Surrogate-model predictions

α-quartz SiO2, Cd on Si's site next to N on O's site by ML-HSE06 → binding energy of the complex formed via Cd_Si(-2) + N_O(-1) → Cd_Si–N_O(-3) -1.92 eV
4H-SiC, Te on the C sublattice directly beside P on the Si sublattice by surrogate HSE06 → binding energy evaluated at the conduction band's bottom 0.91 eV
MgO [Fm-3m], C_i-Li_i complex by estimated HSE06 → charge-conserving binding energy for C_i(+1) + Li_i(+1) → C_i–Li_i(+2) -0.23 eV
wurtzite ZnO, extra, interstitial beryllium atom beside a carbon atom occupying an oxygen site by ML-estimated HSE06 → binding energy (positive if they attract) (between neutral defects) 2.51 eV